Surrogate-model predictions

Calculations on a pair made of Na in an interstitial position and a Te dopant on an O site (Na_i–Te_O) in β-Ga2O3 with estimated HSE yield a binding energy Eb (isolated defects minus complex) for neutral defects of 0.2 eV.
Calculations on a pair made of a F dopant on a C site and a Cl dopant on a Si site (F_C–Cl_Si) in 4H-SiC with estimated HSE yield a binding energy Eb (isolated defects minus complex) for (Cl_Si-F_C)^+2 formed from Cl_Si^+1 + F_C^+1 of 2.29 eV.
With ML-estimated HSE, we obtain for a pair made of a Sn dopant on an Al site and a Si dopant on an Al site (Sn_Al–Si_Al) in AlN a binding energy Eb (isolated defects minus complex) for (Si_Al-Sn_Al)^-2 formed from Si_Al^-1 + Sn_Al^-1 of 1.04 eV.
Calculations on a pair made of Mn in an interstitial position and a Mg dopant on a Hf site (Mn_i–Mg_Hf) in monoclinic HfO2 (space group #14) with ML-HSE yield a binding energy Eb (isolated defects minus complex) for (Mg_Hf-Mn_i)^+3 formed from Mg_Hf^0 + Mn_i^+3 of 3.06 eV.